Machine-learning estimates for real and hypothetical materials (not first-principles results):

Crystal  Symmetry  System  Functional  Site-exchange energy for two neighboring atoms [eV]
Sb6Pd3S7O14  P-1  Pd and Sb on each other's sites, charge: 0  ML-r²SCAN  1.72
MnNi3  Pm-3m  one nickel and one manganese atom with their lattice sites swapped, charge: 0  ML-r²SCAN  0.49
Fe2Ni  Pnma  Fe and Ni on each other's sites, charge: 0  ML-r²SCAN  0.18
YMnFeB2  I-4m2  Fe and B on each other's sites, charge: 0  ML-r²SCAN  1.92
CePd2Sn2  P2_1/m  one palladium and one tin atom with their lattice sites swapped, charge: 0  ML-r²SCAN  1.12
YIr2Mg2  I4/mmm  one iridium and one magnesium atom with their lattice sites swapped, charge: 0  ML-r²SCAN  2.11
Ni3Sn5Pd30Pt2  P4/mmm  one nickel and one palladium atom with their lattice sites swapped, charge: 0  ML-r²SCAN  -0.11
CaSn3Sb4  Pnma  Sb and Sn on each other's sites, charge: 0  ML-r2SCAN+rVV10  0.12
Ta2Al3  P-3m1  one aluminum and one tantalum atom with their lattice sites swapped, charge: 0  ML-r²SCAN  1.39
TiGe8  I4/mmm  one germanium and one titanium atom with their lattice sites swapped, charge: 0  ML-r²SCAN  1.87
NFe6Mn4  R-3m  one iron and one manganese atom with their lattice sites swapped, charge: 0  ML-r²SCAN  -0.13
Sc3BiP6Ir3Rh4  P4/mmm  Ir and Rh on each other's sites, charge: 0  ML-r²SCAN  -0.01
GdPSeS3  P2_1/m  one phosphorus and one selenium atom with their lattice sites swapped, charge: 0  ML-r2SCAN+rVV10  3.60
Mg3CoO6  Cmce  one cobalt and one magnesium atom with their lattice sites swapped, charge: 0  ML-r²SCAN  0.94
Sr2CaMo3Se8S4  R3  one molybdenum and one calcium atom with their lattice sites swapped, charge: 0  ML-r2SCAN+rVV10  3.00
CrZr4S8  C2/m  one chromium and one zirconium atom with their lattice sites swapped, charge: 0  ML-r²SCAN  0.76
Sc2ZnN  Cmcm  one scandium and one zinc atom with their lattice sites swapped, charge: 0  ML-r²SCAN  2.81
CuAlZrS4  P4_122  one copper and one sulfur atom with their lattice sites swapped, charge: 0  ML-r2SCAN+rVV10  3.05
Sc3Zr2In3  P6_3/mcm  one indium and one scandium atom with their lattice sites swapped, charge: 0  ML-r²SCAN  1.76
BaLuO(YO3)  Pnma  one barium and one lutetium atom with their lattice sites swapped, charge: 0  ML-r²SCAN  2.44
Sc6PdTe2  P-62m  one palladium and one tellurium atom with their lattice sites swapped, charge: 0  ML-r²SCAN  1.10
ZnGeP2  I-42d  Zn and Ge on each other's sites, charge: 0  ML-r²SCAN  0.95
CaZnGe  P6_3mc  one germanium and one zinc atom with their lattice sites swapped, charge: 0  ML-r²SCAN  1.13
Sc5Fe2Te2  Cmce  Fe and Te on each other's sites, charge: 0  ML-r²SCAN  2.10
HgSnSi3O9  P-6c2  one silicon and one tin atom with their lattice sites swapped, charge: 0  ML-r²SCAN  2.17
Ca2GaSbO6  P2_1/c  one gallium and one antimony atom with their lattice sites swapped, charge: 0  ML-r2SCAN+U  0.78
Ta2MoRh  P4/mmm  Mo and Rh on each other's sites, charge: 0  ML-r²SCAN  0.50
Tl3TaO7  P-1  Tl and Ta on each other's sites, charge: 0  ML-r²SCAN  0.97
Ag2BFeO4  P-3m1  Fe and B on each other's sites, charge: 0  ML-r²SCAN  1.53
LaAgIn4  Cmcm  one indium and one silver atom with their lattice sites swapped, charge: 0  ML-r²SCAN  0.50
BaSr2CuSi2O8  P-3m1  one barium and one strontium atom with their lattice sites swapped, charge: 0  ML-r²SCAN  0.50
CaCdO2  I4_1/amd  one cadmium and one calcium atom with their lattice sites swapped, charge: 0  ML-r²SCAN  0.12